rhombohedral MoB2(10-14) on a 1T-PtTe2(0001) substrate | ML-r2SCAN+rVV10 (remark: this method failed a lab check) | work of interfacial separation 1.17 J/m²
MoP/SiGe(110) interface | ML-r²SCAN | interfacial energy γ 1.38 J/m²